Estimates for ideal, clean interfaces

Compound  Functional  Remark  Separation work [J m-2]
Ga$_{2}$O$_{3}$(01$\bar{1}$2) (R$\bar{3}$c) covered by Pd$_{7}$Se$_{4}$(010) (P2$_{1}$2$_{1}$2)  ML-predicted r2SCAN+rVV10  this method failed a lab check: work of separation  1.03
Cmcm TiSi2(001) on Pnma Sr2Sn(101)  ML-predicted r2SCAN+rVV10  this method failed a lab check: work of separation  1.45